Machine-learning estimates for real and hypothetical materials (not first-principles results).

Compound, Space group, Method, High-frequency relative permittivity
MgCdMnTe₃, "P3m1, #156", ML-HSE06, 6.0